Estimates for ideal, clean interfaces

TiB (101)/Mo (110) / ML-predicted r²SCAN+rVV10 / interface separation energy: 4.9 J m-2
I41/a BaMoO4(101) on P21/m ZrS3(001) / ML-predicted r²SCAN+rVV10 / interface separation energy: 0.3 J m-2
Nb<sub>3</sub>Au (100)/Li<sub>2</sub>Se (111) / ML-predicted r²SCAN+rVV10 (remark: this method failed a lab check: work of separation) / interface separation energy: 1.2 J m-2
P-31m Ta2N(10-10) on Fd-3m LaNi2(100) / ML-predicted r²SCAN+rVV10 / interface separation energy: 3.6 J m-2
RbLaO<sub>2</sub> (10-14)/Cu<sub>2</sub>ZnSnS<sub>4</sub> (001) / ML-predicted r²SCAN+rVV10 / interface separation energy: 1.2 J m-2
AuSn<sub>4</sub> (001)/trigonal GeO<sub>2</sub> (10-10) / ML-predicted r²SCAN+rVV10 (remark: this method failed a lab check: work of separation) / interface separation energy: 1.7 J m-2
Pd<sub>2</sub>B (110)/Ti<sub>2</sub>GaC (10-10) / ML-predicted r²SCAN+rVV10 / interface separation energy: 2.5 J m-2
CoAl (100)/HfW<sub>2</sub> (111) / ML-predicted r²SCAN+rVV10 / interface separation energy: 5.9 J m-2
monoclinic MoO<sub>2</sub> (10-1)/K<sub>2</sub>Pt (110) / ML-predicted r²SCAN+rVV10 (remark: this method failed a lab check: work of separation) / interface separation energy: 0.9 J m-2
YRh<sub>2</sub> (110)/monoclinic BiVO<sub>4</sub> (010) / ML-predicted r²SCAN+rVV10 (remark: this method failed a lab check: work of separation) / interface separation energy: 2.4 J m-2
Sc<sub>5</sub>Ge<sub>3</sub> (0001)/GaP (111)A / ML-predicted r²SCAN+rVV10 (remark: this method failed a lab check: work of separation) / interface separation energy: 2.5 J m-2
BaMg<sub>2</sub>Sb<sub>2</sub> (0001)/SnWO<sub>4</sub> (010) / ML-predicted r²SCAN+rVV10 / interface separation energy: 0.5 J m-2
Ta<sub>2</sub>Si (101)/BaMg<sub>2</sub>Bi<sub>2</sub> (0001) / ML-predicted r²SCAN+rVV10 (remark: this method failed a lab check: work of separation) / interface separation energy: 1.7 J m-2
CoAl (110)/α-silicon nitride-structured Si<sub>3</sub>N<sub>4</sub> (10−10) interface / ML-predicted r²SCAN+rVV10 (remark: this method failed its lab check) / work of interfacial separation per unit area: 2.6 J m-2
Pm-3m TmIn3(110) on R-3m KErTe2(10-14) / ML-predicted r²SCAN+rVV10 (remark: this method failed a lab check: work of separation) / interface separation energy: 0.9 J m-2
Sc (0001)/HfC (001) interface / ML-predicted r²SCAN+rVV10 (remark: this method has passed no lab check, and failed one on pairs that react) / work of interfacial separation per unit area: 2.8 J m-2
AuZn (110)/WTe<sub>2</sub> (001) / ML-predicted r²SCAN+rVV10 / interface separation energy: 0.6 J m-2
V<sub>6</sub>C<sub>5</sub> (0001)/TaB<sub>2</sub> (10-11) / ML-predicted r²SCAN+rVV10 / interface separation energy: 4.4 J m-2
FeAl<sub>3</sub>Si<sub>2</sub> (001)/HgPo (110) / ML-predicted r²SCAN+rVV10 / interface separation energy: 1.9 J m-2
Ca<sub>2</sub>Si (001)/rhombohedral Al<sub>2</sub>O<sub>3</sub> (01-12) / ML-predicted r²SCAN+rVV10 / interface separation energy: 1.1 J m-2
TiAl (101)/BeO (10−10) interface / ML-predicted r²SCAN+rVV10 (remark: this method failed a lab check: a work of adhesion's change between two substrates) / work of interfacial separation per unit area: 0.7 J m-2
Hf<sub>2</sub>Si (101)/Ba<sub>2</sub>NF (10-14) / ML-predicted r²SCAN+rVV10 (remark: this method failed a lab check: work of separation) / interface separation energy: 1.6 J m-2
ZrB<sub>2</sub> (0001)/Sr<sub>2</sub>TiO<sub>4</sub> (110) / ML-predicted r²SCAN+rVV10 (remark: this method failed a lab check: work of separation) / interface separation energy: 1.8 J m-2
P42/n Nb3Si(100) on Fm-3m ThN(100) / ML-predicted r²SCAN+rVV10 / interface separation energy: 2.9 J m-2